Machine-learning estimates for possibly hypothetical materials:

crystal & space group & case & method & result \\
\hline
TbTl$_{3}$CdCl$_{8}$ & Cmcm & at T = 300 K & ML-r²SCAN+rVV10 & isotopically pure lattice thermal conductivity 0.47 W/(m K) \\
YbAlBi2PO8F & P-1 & at 300 K & ML-r²SCAN & isotopically pure lattice thermal conductivity 2.14 W/(m K) \\
Sr$_{2}$ZrSe$_{3}$F$_{2}$ & Pnma & at T = 300 K & ML-r²SCAN & isotopically pure lattice thermal conductivity 1.96 W/(m K) \\
AcNbO$_{4}$ & P2$_{1}$/c & at T = 300 K & ML-r²SCAN & isotopically pure lattice thermal conductivity 1.74 W/(m K) \\
Al$_{3}$Si$_{3}$H$_{13}$ & Fmm2 & at T = 300 K & ML-r²SCAN & isotopically pure lattice thermal conductivity 2.84 W/(m K) \\
AgCdInS$_{3}$ & Cc & temperature: 300 & ML-r²SCAN+rVV10 & mean lattice thermal conductivity with one isotope of each element at 300 K by the Boltzmann equation in r2SCAN 0.91 W/(m K) \\
Tb$_{3}$OsO$_{7}$ & Cmcm & at T = 300 K & ML-r²SCAN & isotopically pure lattice thermal conductivity 2.40 W/(m K) \\
cobalt metasilicate & P2$_{1}$/c & - & ML-r²SCAN & mean lattice thermal conductivity with one isotope of each element at 300 K by the Boltzmann equation in r2SCAN 5.4 W/(m K) \\